Estimates from a network trained on simulations for known or invented materials (not simulated directly):

## Ag3 Cu3 Hf2 Rh8 V15 (Cmmm, No. 65)
ML-r²SCAN results
A_U: 0.43

## CaPt2IrO8 (Cmmm)
ML-r²SCAN results
A_U: 3.5

## Ir1 Rh5 Ti2 (Amm2, No. 38)
ML-r²SCAN results
A_U: 0.172

## BiK2SbO8 (Cmmm)
ML-r²SCAN results
A_U: 4.3

## Ag1 Al1 Ga1 Ir1 La1 (R3, No. 146)
ML-r²SCAN results
A_U: 0.56

## Zn5CoCu4Ni4RhAu5 (P63mc)
ML-r²SCAN results
A_U: 0.82

## Co1 La8 Sb10 Sn1 V15 (Pm, No. 6)
ML-r²SCAN+rVV10 results
A_U: 0.58

## Ir1 La1 Pd6 (Fm-3m, No. 225)
ML-r²SCAN results
A_U: 0.62

## As1 Se1 Y2 (I4₁/amd, No. 141)
ML-r²SCAN results
A_U: 0.94

## La4 Pd2 Ru1 (I-42d, No. 122)
ML-r²SCAN results
A_U: 0.78

## K2ZnSiGeO6 (P42/nnm)
ML-r²SCAN results
A_U: 0.52

## Cu2 Pd1 Pt1 (P4/mmm, No. 123)
ML-r²SCAN results
A_U: 2.41

## NaRaB3S6 (Cc)
ML-r²SCAN results
A_U: 2.49

## Au3 Cs4 Mn2 P1 Se12 (P-1, No. 2)
ML-r²SCAN+rVV10 results
A_U: 1.72

## Ba1 Cu2 Ir1 (R-3m, No. 166)
ML-r²SCAN results
A_U: 7.9

## S7 Sn5 (C2/m, No. 12)
ML-r²SCAN results
A_U: 1.42